This document contains no calculations or measurements, only machine-learned estimates of what each named method would give. Some random noise has been added.

For reference, the ML-HSE06 binding energy (neutral pair relative to its separate neutral parts, positive if bound) for a defect pair in bulk 2H-MoS2 with an extra C atom between lattice sites next to an extra H atom between lattice sites is 1.2 eV.
ML-r2SCAN+rVV10 puts the relaxed work of separation (impurity left on the energetically preferred surface) for La(111) bonded to B-ended Ta2B(001) (CuAl2 structure) with N impurities at 3.0e14 cm⁻² in between (remark: this method has passed no lab check, and failed one on pairs that react) at 2.6 J/m2.
Q: What is the ML-HSE06 binding energy (drop in energy from two distant neutral defects to one neutral pair) for SiGe containing interstitial Ag and the Br_Si substitutional defect as nearest neighbours? A: about 1.6 eV.
With ML-HSE06, the association energy (energy released on pairing, with all species neutral) for Na at a site normally held by In directly beside one Nb atom in an interstitial position in bixbyite In2O3 is about 6.1 eV.
The defect-pair binding energy (all species neutral, positive for attraction) obtained with ML-HSE06 for a monovacancy and one vanadium atom in place of a host Si atom side by side in Si is 3.0 eV.
The ML-r2SCAN+rVV10 prediction for the relaxed separation energy per unit area of the Sb(0001)/Si-ended CoSi(111) (FeSi structure) interface after the addition of 2.3e14 F atoms per square centimetre (remark: this method has passed no lab check, and failed one on pairs that react) is about 0.9 J/m2.
Here the interface segregation energy (referenced to the dopant inside the semiconductor, negative if the best interface site attracts it) for the HfAl3/Ge(110) interface with As at a site normally held by Ge (remark: an idealized interface) is given by ML-r2SCAN as about -1.23 eV.
ML-r2SCAN segregation energy per atom (most stable interface position minus a position inside the semiconductor) for interstitial Hf at the Si(110) face beneath a layer of Zn (hcp) (remark: an idealized interface): -2.57 eV.
